Formula	Symmetry	System	Method	Anharmonic phonon linewidth as a percentage of phonon frequency (weighted by heat capacity)
tetragonal Ra4As2S	I-42d	T = 300 K	ML-r2SCAN+rVV10	3.28
rhombohedral Ir3RhK4S8	R-3m	T = 300 K	ML-r2SCAN	0.98
Ba2Ca2Sb2O	I4/mmm	at 300 K	ML-r2SCAN+rVV10	2.32
triclinic AgSe2O7	P-1	T = 300 K	ML-r2SCAN	5.40
cubic Cs2O	Fm-3m	T = 300 K	ML-r2SCAN+rVV10	7.00
monoclinic FrNH2	P2_1/m	T = 300 K	ML-r2SCAN	7.90
RbPtIO6	P312	at 300 K	ML-r2SCAN	1.02
Ba2Ra3Ca2Co3O10	Pbcm	at 300 K	ML-r2SCAN	4.08